{"formula": "ZrCrRuAl", "sg": "F-43m", "xc": "ML-HSE06 + SOC", "hole effective mass mp* [mₑ]": 0.287}
{"formula": "Cs₅Np₇MnPdICl₂₃", "sg": "P1̄", "xc": "ML-r²SCAN+rVV10", "hole effective mass mp* [mₑ]": 14.7}
{"formula": "OsOCl₄", "sg": "P2₁/c", "xc": "ML-r²SCAN+rVV10", "hole effective mass mp* [mₑ]": 7.2}
{"formula": "SrLaP₉Pd₆S₅", "sg": "Pbca", "xc": "ML-r²SCAN+rVV10", "hole effective mass mp* [mₑ]": 1.28}
{"formula": "RbYMgS3", "sg": "Cmcm", "xc": "ML-r²SCAN+rVV10", "hole effective mass mp* [mₑ]": 1.36}
{"formula": "sodium molybdenum oxide (Na₃MoO₅)", "sg": "P4₁", "xc": "ML-r²SCAN+rVV10", "hole effective mass mp* [mₑ]": 36}
{"formula": "Ac2PF2Br", "sg": "P-3m1", "xc": "ML-r²SCAN", "hole effective mass mp* [mₑ]": 1.54}
{"formula": "manganese rhodium vanadium oxide (MnRhVO₆)", "sg": "P4₂nm", "xc": "ML-r²SCAN+U", "hole effective mass mp* [mₑ]": 2.97}
{"formula": "Na₂B₄O₇", "sg": "P1̄", "xc": "ML-r²SCAN", "hole effective mass mp* [mₑ]": 10.8}
{"formula": "gadolinium gold sulfide (GdAuS₂)", "sg": "R3̄m", "xc": "ML-r²SCAN+rVV10", "hole effective mass mp* [mₑ]": 0.72}
{"formula": "BaYAgTe₂Se", "sg": "C2/m", "xc": "ML-r²SCAN+rVV10", "hole effective mass mp* [mₑ]": 0.50}
{"formula": "RbKMoO4", "sg": "C2/m", "xc": "an ML model of a calculation of effective masses (r²SCAN on HSE06's structure, without spin-orbit coupling)", "average hole effective mass [mₑ]": 8.5}
{"formula": "cobalt molybdenum tin oxide (Co₂MoSnO₆)", "sg": "P1", "xc": "ML-r²SCAN+U", "hole effective mass mp* [mₑ]": 5.3}
{"formula": "C16H32As2O9", "sg": "C2", "xc": "ML-r²SCAN+rVV10", "hole effective mass mp* [mₑ]": 12.2}
{"formula": "Sr2ZnUO6", "sg": "P21/c", "xc": "ML-r²SCAN", "hole effective mass mp* [mₑ]": 1.82}
{"formula": "Sr2ScSi3Te9PdAu2", "sg": "Pc", "xc": "ML-r²SCAN+rVV10", "hole effective mass mp* [mₑ]": 1.12}